These calculated values have been blurred a little, so none is exact.

The entry for a Σ13(320) Mo grain boundary with S substituted at both the loose and tight sites records the approximate DFT-r2SCAN segregation energy per defect as -1.90 eV.
If you need the migration barrier (in all three dimensions) for germanium-vacancy-assisted migration of germanium-site carbon in Ge (q = -2), approximate DFT-HSE06 gives about 2.6 eV.
With approximate r2SCAN with hybrid band edges, the electron barrier for a SiGe3 channel with an a-Hf0.6Zr0.4O2 dielectric (remark: a learned potential made the glass; this method failed its lab check) is about 1.53 eV.
Entry for O in an interfacial interstitial site of the Si0.75Ge0.25/Si(001) heterostructure (sheet concentration of 1.69×10¹⁴ atoms/cm²) (remark: the alloy is an ordered stand-in; a nearly equal site gives another shift): approximate DFT-HSE06 partition energy (inside Si0.75Ge0.25 less inside Si) = -0.08 eV.
